Surrogate-model predictions

ML-predicted hybrid DFT (HSE06) run on 4H-SiC, defect pair of Ca incorporated on the C sublattice and Lu incorporated on the C sublattice finished: Eb for Fermi level at the valence band maximum (energy cost of separating the pair) = 0.12 eV